Estimates, from a fitted model

# ML-estimated band gap energy [electronvolts]; ML-estimated formation enthalpy [eV per atom]; ML-estimated bulk modulus [GPa]
cubic GaAs0.99N0.01 (No. 216) is 1.3 -0.40 74
GeSb2S6 is 1.9 -0.30 23.2
cubic TcRb2I6 (No. 225) is 1.3 -0.9 13.1
Bi4BeRb6Cl20 is 3.1 -1.6 15.7
Sc4Pd(SeO3)4 is 2.8 -2.2 67
Bi2InO4Br is 2.3 -1.5 75
CsTb9Hg4S18 is 2.0 -1.8 63
Ba2Sb2S3O2 is 2.4 -1.7 34.0
PrRbBaSe3 is 2.9 -2.1 32.3
CdCsSbO4 is 3.3 -1.7 52
SnNa6N2S2C4 is 3.0 -0.43 24.9
ZnCaPdO3 is 1.5 -1.9 117
In1.97Sn0.03O3 is 3.5 -1.9 180
K4Br1.5I0.5O is 2.8 -1.7 17.3
Li0.9Zn0.1Ge1.8Ga0.2N3 (Cmc21) is 3.7 -0.51 140
RuSe1.17S0.78 is 1.1 -0.61 165
BaRb2SiS4 is 4.1 -1.6 25.0
BiKSb2S6 is 1.5 -0.49 25.1
SnMgNa2S4 is 2.9 -1.2 30.6
SnCd2GeP4 is 1.4 -0.18 72
CuBaPSe3 is 2.0 -0.9 36.1
Ga1.08Sb0.92S0.15 is 0.68 -0.28 60
BrRuO5 is 1.5 -0.35 24.8
Cu0.7Zn0.3MoO4 is 2.1 -1.7 75
TlIn0.11Al0.89Te2 is 1.2 -0.50 22.6
Y3SbS0.01O6.99 is 4.9 -3.3 161
Ba0.97Cd0.03BiTe3 is 0.33 -0.9 32.2
In2Na2GeTeS5 is 2.8 -0.8 23.6
KAuCl4O12 is 3.1 -0.28 15.9
Bi6Co2AsHO14 is 2.3 -1.3 68
PbMg0.1Nb0.9O3 is 3.4 -2.3 96
orthorhombic PrCr0.8B0.2O3 (No. 62) is 3.0 -3.2 185